{"formula": "InRhMg₂", "sg": "P4/mmm", "xc": "ML-r2SCAN meta-GGA", "cohesive energy [eV atom⁻¹]": 3.1}
{"formula": "Mo₃InN₅", "sg": "Cmc2₁", "xc": "ML-r2SCAN meta-GGA", "cohesive energy [eV atom⁻¹]": 5.2}
{"formula": "CsGd₂B₂Pd₂N₆", "sg": "I4/mmm", "xc": "ML-r2SCAN meta-GGA", "cohesive energy [eV atom⁻¹]": 5.5}
{"formula": "Rh₄Pt₈YCa₃", "sg": "Pmmm", "xc": "ML-r2SCAN meta-GGA", "cohesive energy [eV atom⁻¹]": 5.6}
{"formula": "Ir₄TaSr₂Si₃", "sg": "P-4m2", "xc": "ML-r2SCAN meta-GGA", "cohesive energy [eV atom⁻¹]": 6.3}
{"formula": "Ga₄RhZn", "sg": "C2/m", "xc": "ML-r2SCAN meta-GGA", "cohesive energy [eV atom⁻¹]": 3.3}
{"formula": "MoNbSeO₃", "sg": "Pm", "xc": "ML-r²SCAN+rVV10", "cohesive energy [eV atom⁻¹]": 6.0}
{"formula": "RaBiO2F", "sg": "Cmcm", "xc": "ML-r²SCAN+rVV10", "cohesive energy [eV atom⁻¹]": 4.7}